# Neural-network predictions for real and hypothetical materials (not calculations)

compound, space group, case, method, remark, result
Np₃PaTe₂, "Pmmm, no. 47", -, ML-HSE, -, estimated band gap 0.00 eV
Y2Zn2Pd, Cmmm, -, ML-r²SCAN, -, bulk modulus 78 GPa
TaSe₃ (tantalum triselenide), "Pmmn, no. 59", (100) slab, ML-RPBE, -, adsorption energy of Cl by RPBE 0.26 eV
Zr₂N₂S(0001) [P6₃/mmc] deposited on LuPd(110) [Pm3̄m], -, -, ML-r2SCAN+rVV10, this method failed a lab check, work of separation 2.15 J/m²
(PH₄)₂PaF₇, "P2₁/c, no. 14", -, ML-r2SCAN+rVV10, -, estimated band gap 3.56 eV
Ba₂Si₂₅Te₅Se₄₇, "P1̄, no. 2", -, ML-r²SCAN, -, shear modulus 8.6 GPa
GaAl₃Sb₄, "P4̄3m, no. 215", "point defect Si_{Ga}, Δμ at the growth limit of lowest defect ΔHf", ML-r2SCAN+rVV10 with HSE06 band edges, further charges may be stable, formation energy with Fermi level in mid gap 0.65 eV
Os(0001) bonded to PbF₂(111) (fluorite type), -, -, ML-r2SCAN+rVV10, this method failed a lab check, work of separation 0.90 J/m²